A fitted model's guesses (not simulated directly).

monoclinic Ti2TcAg4F16 (Cc) was studied in ML-r²SCAN, where its ΔH_f equals -2.6 eV/atom.

Within ML-r²SCAN, LaGdO2Cl2 (P4mm) is found to have a hole mass of 2.4 m_0.

orthorhombic LiTlP2O7 (Pnma) was studied in ML-PBEsol+U, where its ion-clamped dielectric constant equals 3.2.

monoclinic CuTeSe2 (P21/m) was studied in ML-r2SCAN+rVV10 (remark: without LO-TO splitting), where its highest-frequency Γ mode without LO–TO splitting equals 237 cm^-1.

Within ML-r2SCAN+U, with HSE06's ε∞, rhombohedral phosphorus trioxide (R-3c) is found to have an ε(0) of 4.7.

tetragonal Ta2Ti5 (I4/mmm) was studied in ML-r²SCAN, where its modulus of rigidity (G) equals 41 GPa.

Within ML-r²SCAN, the (011) surface of Ca3Li2Sn3 (Cmcm) is found to have a workfunction of 3.1 eV.

Ga3Si/amorphous ZrO2 was studied in ML-r²SCAN (remark: a learned potential made the glass), where its ideal work of separation with unrelaxed surfaces equals 1.1 J m-2.

amorphous Ge0.6Al0.4O1.8 on a Ge substrate was studied in ML-r2SCAN with hybrid band edges (remark: a learned potential made the glass; this method failed a lab check), where its electron barrier height equals 1.8 eV.

Within ML-r2SCAN+U, orthorhombic CdV7F16 (Immm) is found to have a modulus of rigidity (G) of 29 GPa.

orthorhombic HMnPO4 (Pnma) was studied in ML-r2SCAN+U (remark: without LO-TO splitting), where its highest-frequency Γ mode without LO–TO splitting equals 2744 cm^-1.

Within ML-r2SCAN+rVV10, the Mg2SiO4(100)/Be(0001) interface (remark: this method failed a lab check) is found to have a work of separation of 0.8 J m-2.

the BaO-terminated BaSnO3(001)/Pb(111) interface was studied in ML-r2SCAN+rVV10 (remark: this method failed a lab check), where its work of separation equals 0.5 J m-2.

Within ML-r²SCAN, a trigonal HgP2(0001) slab (P-3m1) (from the bulk band edges) is found to have an IP of 4.9 eV.

Sc3Pt on amorphous HfO2 was studied in ML-r²SCAN (remark: a learned potential made the glass; this method failed a lab check), where its effective work function equals 3.3 eV.

Within ML-r2SCAN+rVV10, an orthorhombic MgB3N(031) slab (Immm) is found to have a surface energy per unit area of 2.1 J m-2.

Within ML-r2SCAN+rVV10 with HSE06 band edges, 1L antimonene in contact with Co(10-10) (remark: this method failed a lab check) is found to have a φ_Bn of 0.9 eV.

the junction between LaLuO3 and AgNbO3 grown on SrSnO3(001) was studied in an ML model of a dielectric-dependent hybrid + spin-orbit coupling (remark: this method failed a lab check), where its conduction band offset (AgNbO3 relative to LaLuO3) equals -3.9 eV.

An Au monovacancy in monoclinic LaAuS2 (C2/m) (in the growth that favours it most) was studied in ML-r2SCAN+rVV10 with HSE06 band edges (remark: further charges may be stable), where its formation energy (E_F = E_g/2) equals 0.4 eV.

Al replacing Ta in tetragonal Ta9VO25 (I-4) (in the growth that favours it most) was studied in ML-r2SCAN with HSE06 band edges (remark: further charges may be stable), where its formation energy (E_F = E_g/2) equals 1.5 eV.

The (0001) surface of MgTe (P63mc) was studied in ML-RPBE, where its E_ad of O using RPBE equals 0.9 eV.

Within ML-r2SCAN+rVV10, a cubic Fe(111)/cubic Cs(111) junction (remark: this method failed a lab check) is found to have a work of separation of 1.0 J m-2.

Within ML-r²SCAN, Hf2Ga3/BAs(110) is found to have a specific interface energy γ_i of 1.0 J m-2.

Sr4Rh3PdO12 (Im-3m) was studied in ML-r²SCAN, where its ΔH_f equals -1.8 eV/atom.

rhombohedral CuCoS2 (R-3m) was studied in ML-HSE, where its estimated band gap E_g equals 1.5 eV.

Within ML-r²SCAN, an orthorhombic Ga3SiN4F(010) slab (Pnma) (from the bulk band edges) is found to have an IP of 7.7 eV.

Within ML-r²SCAN, an orthorhombic V3MnRh4(131) slab (Cmmm) is found to have a workfunction of 4.6 eV.

NaGaW2Se2S4 (C2/c) was studied in ML-r2SCAN+rVV10, quasi-harmonic to first order, where its mean linear thermal expansion coefficient at 300 K from r2SCAN equals 10 ppm/K.

a monoclinic potassium tellurite(001) slab (P21/c) was studied in ML-r2SCAN+rVV10, where its IP equals 4.7 eV.

non-crystalline Si28.5Sc5.8O65.7 was studied in ML-r²SCAN (remark: a learned potential made the glass), where its estimated E_g including tail states equals 4.6 eV.

The (001) surface of Cs5AgO2Se (P4/mmm) was studied in an ML model of the study of adsorption in HSE06+D4 (starting from r2SCAN's structures), where its E_ads of CO (HSE06+D4) equals -0.7 eV.

the junction between Ge0.6875Si0.3125 and Si0.21875Ge0.75Sn0.03125 grown on ZnSe0.9375Te0.0625(110) was studied in ML-HSE06 + spin-orbit coupling (remark: this method failed a lab check), where its conduction band offset (Si0.21875Ge0.75Sn0.03125 relative to Si0.3125Ge0.6875) equals 0.1 eV.